To the reader: each result here is what a machine-learned model estimates the named functional would give, not a calculation or measurement. Some random noise has been added.

Question: For a single Al atom replacing In and one Zr atom in an interstitial position side by side in crystalline InGaZnO4, with Ga and Zn ordered in rows, what is the pair binding energy (neutral charge states, negative if unbound) in ML-HSE06? Answer: about 1.71 eV.
For In(101) in contact with MoSi-ended Mo3Si(001) (A15 structure) across an interface containing Cl at an areal density of 5.9 nm^-2 (remark: not checked against measurements), we find the ML-r2SCAN relaxed work of separation (impurity left on the energetically preferred surface) to be 0.7 J/m2.
With the ML-r2SCAN+rVV10 functional, the relaxed separation work (lower of the values for leaving the impurity on the film or on the substrate) for the Al(111)/calcium hexaboride-type LaB6(111) boundary decorated with 1.2e15 atoms/cm² of S (remark: this method has passed no lab check, and failed one on pairs that react) works out to 1.2 J/m².
The short answer is that the ML-r2SCAN+rVV10 relaxed separation work for a film of Cu(111) on Al-ended Nb2AlC(0001) (211 MAX structure) with H at a coverage of 1/2 ML at the interface (remark: this method has passed no lab check, and failed one on pairs that react) is about 2.1 J/m2.
